In place of calculations or measurements, all entries below give a machine-learned model's estimate of what the named method would yield. Some random noise has been added.

At the estimated HSE06 level, the incremental interstitial binding energy for Ni at an interstitial site added to the vacancy-dopant cluster S2V in silicon (remark: all defects neutral) is 2.2 eV.
For W at an interstitial site and Si occupying one As site on neighbouring sites in zinc-blende GaAs (remark: all defects neutral), estimated HSE06 gives the defect-defect binding energy as 0.8 eV.
The estimated HSE06 value of the neutral complex binding energy for Se on the Ge sublattice and a single Zn interstitial on neighbouring sites in germanium is 1.36 eV.
Property: dopant segregation energy; system: Zn substituting for Ge where V5Si3 meets Ge(001) (remark: an idealized interface); estimated r2SCAN value: -0.7 eV.
We consider Sn(100) deposited over Cl at 1.30 monolayer coverage on C49-type TiSi2(001) (remark: not checked against measurements), for which the estimated r2SCAN relaxed separation work is 0.92 J/m2.
Estimated HSE06 | an interstitial Co atom taken up by an empty Zn lattice site in zinc-blende ZnSe | neutral complex binding energy | 4.0 eV
In estimated HSE06, the pair dissociation energy (energy needed to split the neutral pair into isolated neutral defects) associated with C on the O sublattice next to Y substituting for Si in hafnon, HfSiO4 is 2.75 eV.
The binding energy (separated minus paired, all defects neutral) for the nearest-neighbour pair of one Au atom in an interstitial position and the N_i defect in Si, according to estimated HSE06, is 1.33 eV.
The estimated r2SCAN+rVV10 data give the work of separation after relaxation for the Au(001)/rutile-type IrO2(110) interface with P at a coverage of 3/4 ML (remark: this method has passed no lab check, and failed one on pairs that react) as about 1.83 J/m².
Q: What is the estimated r2SCAN impurity-modified work of separation for W(110) deposited over an amount of P equivalent to 0.92 ML on LaAlO3(11-20) (rhombohedral perovskite structure) (remark: not checked against measurements)? A: about 0.31 J/m2.
What does estimated HSE06 give for the complex binding energy (sum of the two neutral formation energies minus that of the neutral pair) of the nearest-neighbour pair of an interstitial Cu atom and Na at a site normally held by Ge in SiGe (F-43m)? 2.7 eV.
Applied to the defect formed when a vacancy left by a missing O atom captures an interstitial H atom in hafnon, HfSiO4, estimated HSE06 gives the pair binding energy (neutral charge states, negative if unbound) as 3.9 eV.
[estimated HSE06] The neutral binding energy (referenced to the two isolated neutral defects, positive if pairing is favoured) for the F_Ge substitutional defect as a nearest neighbour of one Ba atom in place of a host Ge atom in SiGe is 3.28 eV.
Estimated r2SCAN puts the segregation energy (best interface site versus semiconductor bulk, negative values favour pile-up) for a single S atom replacing Si located at the Si(110)/Ru boundary (remark: an idealized interface) at about -2.14 eV.
Result for an interface holding O at a coverage of 0.62 ML between Cu(111) and α-cristobalite-type SiO2(101) (remark: not checked against measurements), estimated r2SCAN level, relaxed separation work (lower of the values for leaving the impurity on the film or on the substrate): 0.01 J/m².
Method: estimated r2SCAN; property: relaxed interfacial work of separation; structure: the TiN(001)/TaN(001) (rock salt structure) interface after the addition of O at a coverage of 0.56 ML (remark: not checked against measurements); value: 1.1 J/m².
For the segregation energy for substitutional Al on the Ge site at the boundary between Ge(111) and a film of Li (remark: an idealized interface), the estimated r2SCAN value is about -0.5 eV.
Density functional theory with estimated HSE06 puts the defect-defect binding energy for the 1NN complex of one Zr atom in an interstitial position with the Pt_i defect in GeO2 (P42/mnm) (remark: all defects neutral) at about 1.31 eV.
